Estimates for ideal, clean interfaces

Formula & Functional & Remark & W_sep [J m⁻²] \\
\hline
Fm-3m HgPo(110) on Pnma MoGe2(001) & estimated r²SCAN+rVV10 & - & 2.07 \\
Fm-3m Co2FeAl(111) on P-3m1 SrZn2P2(0001) & estimated r²SCAN+rVV10 & this method failed a lab check: work of separation & 3.04 \\
PtSn(101̄1)/Mg₂Sn(110) interface & estimated r²SCAN+rVV10 & this method failed a lab check: work of separation & 2.12 \\
Sn(100)/Ni₂In₃(0001) interface & estimated r²SCAN+rVV10 & - & 1.46 \\
P-3m1 BaMg2P2(10-11) on Fm-3m KCl(100) & estimated r²SCAN+rVV10 & - & 0.48 \\
R-3m ScAlCO(01-12) on P42/mnm FeF2(001) & estimated r²SCAN+rVV10 & - & 1.8 \\
Ta₃AlC₂(0001)/δ-NbN(100) interface & estimated r²SCAN+rVV10 & - & 3.2 \\
P42/mnm IrO2(100) on P-421c Pd4Se(110) & estimated r²SCAN+rVV10 & - & 2.57 \\
Fm-3m CdO(100) on Fm-3m BaO(100) & estimated r²SCAN+rVV10 & - & 0.93 \\
ScS(100)/LaS(100) interface & estimated r²SCAN+rVV10 & - & 0.66 \\
K(110) bonded to CuAl2-structured Ta₂Si(101) & estimated r²SCAN+rVV10 & this method has passed no lab check, and failed one on pairs that react & 0.96 \\
CoB(110)/ScPd₃(100) interface & estimated r²SCAN+rVV10 & - & 3.99 \\
CdTe(110)/ScCl₃(0001) interface & estimated r²SCAN+rVV10 & - & 0.14 \\
P63/mmc Sc2O2S(0001) on I4/mmm Ba2ZnN2(101) & estimated r²SCAN+rVV10 & - & 0.47 \\
Ti₂AlN(0001)/ScN(100) interface & estimated r²SCAN+rVV10 & this method failed a lab check: work of separation & 2.19 \\
ScNi₂(100)/YZn(100) interface & estimated r²SCAN+rVV10 & - & 3.6 \\
Zr₂InN(0001)/Al(100) interface & estimated r²SCAN+rVV10 & - & 3.8 \\
BaBr₂(001)/ZnPtF₆(011̄2) interface & estimated r²SCAN+rVV10 & - & 0.37 \\
Pnma Ru2Si(010) on R-3m KLaS2(10-14) & estimated r²SCAN+rVV10 & this method failed a lab check: work of separation & 1.33 \\
YNi₂(100)/Pt₂Si(101) interface & estimated r²SCAN+rVV10 & - & 3.21 \\
Ba₃SnO(100)/Hf₅Te₄(100) interface & estimated r²SCAN+rVV10 & - & 0.9 \\
HfGe₂(010)/Ta₅Ge₃(110) interface & estimated r²SCAN+rVV10 & - & 3.52 \\
Fm-3m ThN(111) on Fm-3m ThGe(100) & estimated r²SCAN+rVV10 & - & 2.35 \\
cubic TaN(100)/ZnRh₂O₄(100) interface & estimated r²SCAN+rVV10 & this method failed a lab check: work of separation & 3.24 \\
ScTe(101̄0)/YSF(0001) interface & estimated r²SCAN+rVV10 & this method failed a lab check: work of separation & 0.85 \\
V(111)/TaRu(111) interface & estimated r²SCAN+rVV10 & - & 5.36 \\
Fd-3m Ge(110) on F-43m TiNiSn(100) & estimated r²SCAN+rVV10 & - & 2.31 \\
CaAl₄O₇(110)/RbLaO₂(101̄4) interface & estimated r²SCAN+rVV10 & - & 1.68 \\
Bi₂Te₂S(0001)/La₂O₂Te(102) interface & estimated r²SCAN+rVV10 & - & 0.4 \\
Nb₃S₄(101̄0)/Ca(111) interface & estimated r²SCAN+rVV10 & - & 1.9 \\
Co₂Si(101)/LuPd(100) interface & estimated r²SCAN+rVV10 & - & 4.19 \\
Th₂N₂Te(103)/tetragonal BaTiO₃(210) interface & estimated r²SCAN+rVV10 & - & 1.94 \\